Estimated by a model fitted to DFT

- F-43m ScPdSb(100) on P42/mnm SnO2(100): ML-estimated r2SCAN+rVV10 work of separation W_sep 1.45 J m⁻²
- fcc Al(100) covered by trigonal PtSe₂(0001): ML-estimated r2SCAN+rVV10 work of separation W_sep 0.71 J m⁻²
- trigonal ZrTe₂(0001) covered by hexagonal SrPd₅(101̄0): ML-estimated r2SCAN+rVV10 work of separation W_sep 1.42 J m⁻²
- monoclinic TaSe₃(102̄) covered by hexagonal MnSb(101̄0): ML-estimated r2SCAN+rVV10 work of separation W_sep 0.5 J m⁻²
- CaFe2O4-type SrY₂O₄(001) covered by orthorhombic Pt₂Ge₃(201): ML-estimated r2SCAN+rVV10 (remark: this method failed a lab check: work of separation) work of separation W_sep 1.37 J m⁻²
- tetragonal AgInS₂(110) covered by hexagonal Ta₃AlC₂(0001): ML-estimated r2SCAN+rVV10 (remark: this method failed a lab check: work of separation) work of separation W_sep 2.83 J m⁻²
- monoclinic LaTaO₄(001) covered by orthorhombic HfGeTe₄(010): ML-estimated r2SCAN+rVV10 work of separation W_sep 0.29 J m⁻²
- film of Co(0001) on spinel-structured ZnAl₂O₄(001): ML-estimated r2SCAN+rVV10 (remark: this method failed a lab check: a work of adhesion's change between two substrates) work of separation W_sep 1.25 J m⁻²
- SiC(110) [F4̄3m] covered by orthorhombic BaCeO₃(001): ML-estimated r2SCAN+rVV10 work of separation W_sep 2.32 J m⁻²
- fcc Pd(100) covered by hexagonal Ru(101̄1): ML-estimated r2SCAN+rVV10 work of separation W_sep 4.7 J m⁻²
- hexagonal NdGa₂(0001) covered by hexagonal ZrB₂(0001): ML-estimated r2SCAN+rVV10 work of separation W_sep 4 J m⁻²
- rhombohedral Tl₂O(0001) covered by bcc W(100): ML-estimated r2SCAN+rVV10 (remark: this method failed a lab check: work of separation) work of separation W_sep 1.59 J m⁻²
- tetragonal SrGa₄(112) covered by rock-salt TbTe(100): ML-estimated r2SCAN+rVV10 work of separation W_sep 1.06 J m⁻²
- R-3m Ca2PI(10-14) on P42/mnm MgF2(100): ML-estimated r2SCAN+rVV10 work of separation W_sep 0.45 J m⁻²
- cubic FeNi₃(100) covered by cubic ScSe(100): ML-estimated r2SCAN+rVV10 work of separation W_sep 2.53 J m⁻²
- tetragonal Cu₂WS₄(001) covered by tetragonal SrTiN₂(001): ML-estimated r2SCAN+rVV10 work of separation W_sep 0.66 J m⁻²